Approximate values from a learned model for real and hypothetical materials (not simulated directly)

| Compound | Space group | Case | Method | Remark | Result |
|---|---|---|---|---|---|
| Be6SiO8 | Pmn2_1 | - | ML-HSE06 | - | predicted Eg 8.92 eV |
| In0.4375Ga0.5625As0.25P0.75/In0.125Al0.75Ga0.125As0.875P0.125 heterojunction, (001) orientation, at the in-plane lattice constant of In0.375Al0.625As | - | - | ML-HSE06 with spin–orbit coupling | this method failed a lab check | conduction-band edge of In0.125Al0.75Ga0.125As0.875P0.125 above that of In0.4375Ga0.5625As0.25P0.75 0.27 eV |
| In3AsP2 | Cc | Se_P | ML-DD-RSH-CAM | further charges may be stable | transition level ε(0/+1) measured from the VBM 1.11 eV |
| Sc3In11 intermetallic | Immm | - | ML-r2SCAN+rVV10 | - | predicted Eg 0.00 eV |
| tantalum tin bismuth carbide (Ta6SnBiC2) | P2/m | - | ML-r2SCAN+rVV10 | - | ΔEf -0.29 eV per atom |
| Ga0.9375In0.0625N/Mg0.1875Cd0.125Zn0.6875O heterojunction, (0001) orientation, at the in-plane lattice constant of Al0.25Ga0.75N | - | - | ML-HSE06 with spin–orbit coupling | this method failed a lab check | valence-band edge of In0.0625Ga0.9375N above that of Mg0.1875Cd0.125Zn0.6875O 0.08 eV |
| a-Te-As-Ge (32 at.% As and 29 at.% Ge, balance Te) | - | - | ML-r2SCAN | a learned potential made the glass | static dielectric constant 22.2 |
| Ta3Ir intermetallic | Pm-3n | Ta diffusing interstitially, path: the easiest | ML-r2SCAN on a learned potential's paths | - | E_mig 0.52 eV |
| yttrium orthoferrite(100) | Pnma | from the bulk band edges | ML-HSE06 | - | E_vac − E_VBM 6.85 eV |
| Sc7Sb3Te6 | P-31m | neutral Va_Sc, Sc-rich | ML-r2SCAN+rVV10 | - | formation enthalpy 3.48 eV |
| Sc3Co20B6 | Fm-3m | - | ML-r2SCAN | without LO-TO splitting | highest phonon wavenumber at q = 0 (without LO–TO splitting) 568 cm-1 |
| amorphous Ta76As14Ti10 oxide | - | - | ML-r2SCAN+rVV10 | a learned potential made the glass | elastic modulus (E) 87 GPa |